{"formula": "Sr3EuIrO6", "sg": "R-3c", "xc": "ML-DFT-r2SCAN", "density [g/cm³]": 7.32}